crystal; space group; system; theory; remark; result
Ta3V7BiTe26As6; C2/m; -; ML-r2SCAN+rVV10; -; estimated E_gap 0.0 eV
Be2 S12 Sc3 Sn2 V1; R3m, rhombohedral; -; ML-r2SCAN; -; E_f -1.3 eV atom⁻¹
Ca1 Ga6 Pd4; P-6m2, hexagonal; -; ML-r2SCAN; -; E_f -0.6 eV atom⁻¹
MgCd4Te5; R3m; Na on Mg's site; ML-r2SCAN+rVV10 with HSE06 band edges; further charges may be stable; acceptor ionization energy (-/0) 0.1 eV
a-Zn0.68In0.22La0.1O1.16; -; -; ML-r2SCAN+rVV10; a learned potential made the glass; density (d) 6.0 g/cm3
SiB3; Imma; Y on Si's site, in the growth that favours it most; ML-r2SCAN with HSE06 band edges; further charges may be stable; formation energy with the Fermi level at midgap 3.5 eV
Al4 Hg1 P4 S1; R3m, rhombohedral; (0001) face; ML-r2SCAN+rVV10; -; E_surf 1.0 J m-2
amorphous Ge38As15Si47; -; -; ML-r2SCAN+rVV10; a learned potential made the glass; density (d) 4.3 g/cm3
ferroelectric orthorhombic HfO2(110) on top of Sm2O2S(01-11); -; -; ML-r2SCAN+rVV10; this method failed a lab check; work of separation per unit area 1.6 J m-2
TiSnO3; P21/m; V on Ti's site; ML-r2SCAN+rVV10 with HSE06 band edges; further charges may be stable; acceptor ionization energy (-/0) 1.9 eV
V6OsRu6Au12O8; P-6m2; (10-13) surface; ML-r2SCAN; -; work function φ 4.9 eV
Au3LaTe4; P-43m; -; ML-PBEsol+SOC; -; electrical resistivity at 300 K 117 μΩ cm
Y(0001) on top of HfN(001); -; -; ML-r2SCAN+rVV10; this method failed a lab check; interface separation energy 2.5 J m-2
CsAlMgTe3; P21/m; -; ML-r2SCAN+rVV10; -; estimated E_gap 1.9 eV
As2 Ir2 Se1 Te1; P2_1, monoclinic; -; ML-r2SCAN+rVV10; -; electron band mass 0.8 mₑ
Zn0.5Hg0.5S/Ga0.9375Al0.0625As grown on GaAs(001); -; -; ML-HSE06+SOC; this method failed a lab check; CBM of the second layer relative to the first layer 0.8 eV
C; P63/mmc; dilute Ir solute; ML-r2SCAN+rVV10; -; solution energy relative to the elemental solute 5.6 eV
Ac1 At2 H1; R3m, rhombohedral; -; ML-r2SCAN+rVV10; -; hole eff. mass 1.4 mₑ
6H-SiC(000-1) covered by Zr2Cu; -; -; ML-r2SCAN with HSE06 band edges; this method failed a lab check; Schottky barrier to the conduction band 1.0 eV
Hf0.8Al0.2O1.38N0.35 gate dielectric on 1L-MoS2; -; -; ML-r2SCAN with hybrid band edges; "a learned potential made the glass; this method failed a lab check"; conduction-band offset ΔEc (insulator relative to the semiconductor) 2.1 eV
Ba5 Ge4 O22 Sr9; Pm, monoclinic; vacancy-mediated O self-diffusion, ion charge: -2, path: the easiest; ML-HSE06 on a learned potential's paths; -; diffusion barrier 0.6 eV
Ca(SCN)2; C2/c; N and S on each other's sites, charge: 0; ML-r2SCAN; -; formation energy of a pair of neighbouring anti-site defects 0.9 eV
a-S0.61Sb0.23As0.16; -; -; ML-r2SCAN+D3; a learned potential made the glass; estimated energy gap excluding band tails 1.9 eV
Br1 F2 K1 Tl2; P2_1/m, monoclinic; -; ML-r2SCAN+rVV10; -; E_f -1.9 eV atom⁻¹
Cs3 H1 O8 S2; P2_1/m, monoclinic; -; ML-r2SCAN; without LO-TO splitting; highest phonon wavenumber at q = 0 (without LO–TO splitting) 2240 cm-1
Ca1 Cl5 K3; P3_221, trigonal; -; ML-r2SCAN+rVV10; -; hole eff. mass 8 mₑ
Si0.25Ge0.65625Sn0.09375/Cd0.5625Mg0.4375S0.3125Se0.6875 on InP(110); -; -; ML-HSE06+SOC; this method failed a lab check; VBM of the first layer relative to the second layer 1.9 eV
O8 Sm1 Tl1 W2; C2/c, monoclinic; -; ML-r2SCAN+rVV10; -; rigidity modulus 49 GPa
LaMn/ZrO2, interfacial oxygen 4.5 nm⁻²; -; -; ML-r2SCAN; "a learned potential made the glass; this method failed a lab check"; gate electrode EWF 3.5 eV
C12H14CoN4O6; P-1; -; ML-r2SCAN+rVV10; -; hole eff. mass 22 mₑ
P-4m2 CdZnTe2(100) [zincblende (110)] on Fm-3m MgO(100), fit 2; -; -; ML-r2SCAN+rVV10 with HSE06 band edges; -; VBM of the film relative to the substrate 1.2 eV
Cu2TiO4; I41/amd; -; ML-r2SCAN+U; without LO-TO splitting; highest phonon wavenumber at q = 0 (without LO–TO splitting) 797 cm-1